## CuPd(110) on Ti-ended Ti2GaC(0001) (211 MAX structure)
ML-r²SCAN+rVV10 results
remark: this method failed a lab check
separation work: 4.88 J/m^2

## Sc(0001) on LaOBr(001) (matlockite structure)
ML-r²SCAN+rVV10 results
remark: this method failed a lab check
separation work: 0.67 J/m^2

## BaO-terminated barium titanate (001) with a hafnium(0001) overlayer
ML-r²SCAN+rVV10 results
remark: this method failed a lab check
separation work: 1.33 J/m^2

## Mo-terminated trimolybdenum silicide (110) with a gold(111) overlayer
ML-r²SCAN+rVV10 results
remark: this method failed a lab check
separation work: 3.45 J/m^2

## Cu3Au(111) on Ta-ended Ta2B(001) (CuAl2 structure)
ML-r²SCAN+rVV10 results
remark: this method failed a lab check
separation work: 4.07 J/m^2

## Al3Sc(111) on SnO(001) (litharge structure)
ML-r²SCAN+rVV10 results
remark: this method failed a lab check
separation work: 0.76 J/m^2

## niobium carbide (001) with a lead(111) overlayer
ML-r²SCAN+rVV10 results
remark: this method failed a lab check
separation work: 1.01 J/m^2

## Zr-terminated strontium zirconate (101) with a cadmium(0001) overlayer
ML-r²SCAN+rVV10 results
remark: this method failed a lab check
separation work: 0.69 J/m^2

## TiAl(101) on Nb2O5(110) (B-type pentoxide structure)
ML-r²SCAN+rVV10 results
remark: this method failed a lab check
separation work: 2.11 J/m^2

## Ti-terminated calcium titanate (010) with a platinum(111) overlayer
ML-r²SCAN+rVV10 results
remark: this method failed a lab check
separation work: 1.31 J/m^2

## In(101) on Ti-ended PbTiO3(100) (tetragonal perovskite structure)
ML-r²SCAN+rVV10 results
remark: this method failed a lab check
separation work: 0.69 J/m^2

## nickel disilicide (111) with a magnesium(0001) overlayer
ML-r²SCAN+rVV10 results
remark: this method failed a lab check
separation work: 1.77 J/m^2